Machine-learning estimates, not calculations

Ar(111)/Bi2O2S(110) interface by ML-predicted r2SCAN+rVV10 => work of separation 0.16 J/m²
film of Pb(001) on β-YF3-type YF3(010) by ML-predicted r2SCAN+rVV10 (remark: this method failed a lab check: a work of adhesion's change between two substrates) => work of separation 0.27 J/m²
MgF2(110)/PdS2(001) interface by ML-predicted r2SCAN+rVV10 => work of separation 0.24 J/m²
GaP(110)/CaCN2(11-20) interface by ML-predicted r2SCAN+rVV10 => work of separation 0.77 J/m²
LuPd(110)/AlB2-type YSi2(10-10) interface by ML-predicted r2SCAN+rVV10 => work of separation 2.28 J/m²
SrCl2(111)/In4Te3(010) interface by ML-predicted r2SCAN+rVV10 => work of separation 0.18 J/m²
BaPd(010)/NiSi2(111) interface by ML-predicted r2SCAN+rVV10 => work of separation 1.62 J/m²
hexagonal Co(0001)/TiSi2(010) (Cmcm) interface by ML-predicted r2SCAN+rVV10 => work of separation 4.52 J/m²
HoTe(100)/InP(110) interface by ML-predicted r2SCAN+rVV10 (remark: this method failed a lab check: work of separation) => work of separation 0.86 J/m²
WB2(0001)/CuGaS2(101) interface by ML-predicted r2SCAN+rVV10 (remark: this method failed a lab check: work of separation) => work of separation 2.7 J/m²
SnSe2(0001)/BaHI(001) interface by ML-predicted r2SCAN+rVV10 => work of separation 0.2 J/m²
ScSb(100)/cubic C(110) interface by ML-predicted r2SCAN+rVV10 (remark: this method failed a lab check: work of separation) => work of separation 2.06 J/m²